Crystal, Space group, Case, Functional, IP [eV]
Lu₃AlO₆(0001) surface, No. 148, from the bulk band edges, ML-DFT-r2SCAN, 5.4
Ca2MnV2O8, C2/c, "(110) surface, from the bulk band edges", ML-r²SCAN+U, 4.9
La₄C₃(110) surface, No. 220, from the bulk band edges, ML-DFT-r2SCAN, 2.6
C₇H₁₀N₂O₆(001) surface, No. 4, from the bulk band edges, ML-DFT-r2SCAN, 6.4